Surrogate-model predictions

surrogate r2SCAN+rVV10 run on P-6m2 MoP(0001) on Fm-3m Co2FeAl(100) finished: work of separation = 5.16 J/m²
surrogate r2SCAN+rVV10 run on Pm-3m TiIr3(100) on Cmcm Gd3NbO7(010) (remark: this method failed a lab check: work of separation) finished: work of separation = 1.47 J/m²
surrogate r2SCAN+rVV10 run on Ti(101̄0)/tetragonal BaTiO₃(210) interface (remark: this method failed a lab check: work of separation) finished: work of separation = 3 J/m²
surrogate r2SCAN+rVV10 run on Ni(111) on BaWO4(001) (scheelite structure) (remark: this method failed a lab check: a work of adhesion's change between two substrates) finished: work of separation = 0.74 J/m²
surrogate r2SCAN+rVV10 run on TiRe(110)/Re(0001) interface finished: work of separation = 5.89 J/m²
surrogate r2SCAN+rVV10 run on ZrN(100)/Nb₂Se₉(001) interface (remark: this method failed a lab check: work of separation) finished: work of separation = 1.2 J/m²
surrogate r2SCAN+rVV10 run on Cmcm YGe3(010) on R-3m RbErS2(10-11) (remark: this method failed a lab check: work of separation) finished: work of separation = 1.12 J/m²
surrogate r2SCAN+rVV10 run on Sn(100)/SrTl(111) interface finished: work of separation = 1.29 J/m²
surrogate r2SCAN+rVV10 run on Pm-3m BaZrO3(110) on P213 FeSi(110) finished: work of separation = 1.89 J/m²
surrogate r2SCAN+rVV10 run on NbAs(103)/ThTe(100) interface finished: work of separation = 3.22 J/m²
surrogate r2SCAN+rVV10 run on WSe₂(0001)/LaOF(001) interface finished: work of separation = 0.28 J/m²
surrogate r2SCAN+rVV10 run on TmTl(111)/CuAlS₂(103) interface (remark: this method failed a lab check: work of separation) finished: work of separation = 2.07 J/m²
surrogate r2SCAN+rVV10 run on Nb₅Te₄(100)/CaWO₄(112) interface (remark: this method failed a lab check: work of separation) finished: work of separation = 0.37 J/m²
surrogate r2SCAN+rVV10 run on WC(101̄0)/Ru₂Si(010) interface finished: work of separation = 4.86 J/m²
surrogate r2SCAN+rVV10 run on Fm-3m Ag(100) on C2/m AlNbO4(001) (remark: this method failed a lab check: work of separation) finished: work of separation = 0.64 J/m²
surrogate r2SCAN+rVV10 run on MnPd(110)/Ga(001) interface finished: work of separation = 2.65 J/m²